About these data: all values are estimated by a machine-learned model of the named method and are neither calculated nor measured. Some random noise has been added.

For a carbon–vacancy defect pair (C(Ge)–V(Si)) in zinc-blende Si0.5Ge0.5 (an ordered alloy), the Eb (neutral pair from neutral constituents, energy released on pairing) at the estimated hybrid DFT (HSE06) level of theory is about 0.6 eV.
The entry for the V$_{\mathrm{In}}$–Sc$_{\mathrm{i}}$ pair in IGZO (InGaZnO$_4$) (P2/m, alloy with ordered site occupancy) records the estimated hybrid DFT (HSE06) binding energy (positive if they attract) (between neutral defects) as about 9.44 eV.
Note that the estimated hybrid DFT (HSE06) binding energy (neutral pair from neutral constituents, isolated defects minus complex) for a defect pair of a P-for-Si substitution and vanadium in an interstitial position in zinc-blende Si0.5Ge0.5 (ordered alloy phase) is 0.5 eV.
The table lists the estimated DFT (r2SCAN) interface segregation energy (lowest-energy interface site minus semiconductor bulk site) for an extra tantalum atom between lattice sites at the Si(110) face beneath a layer of YGe (remark: an idealized interface) as about -2.9 eV.
With exchange and correlation described by estimated DFT (r2SCAN), the best-site segregation energy (interface minus semiconductor interior) for the Y5Ge3/Ge(111) heterointerface hosting carbon substituting for Ge (remark: an idealized interface) is -0.6 eV.
The entry for vanadium at an interstitial site adjacent to Ni on the Ce site in fluorite cerium dioxide records the estimated hybrid DFT (HSE06) E_bind (> 0 is attractive) for neutral defects as about 4.4 eV.
